1. CdS0.0625Se0.9375/Al0.25Ga0.75As0.125Sb0.875 on GaAs0.3125Sb0.6875(110): ML-HSE06 + spin-orbit coupling (remark: this method failed a lab check) conduction-band edge of Al<sub>0.25</sub>Ga<sub>0.75</sub>As<sub>0.125</sub>Sb<sub>0.875</sub> above that of CdS<sub>0.0625</sub>Se<sub>0.9375</sub> 0.92 eV
2. LaIr2 on InGaAs2(001): ML-r²SCAN γ<sub>int</sub> 0.05 J/m^2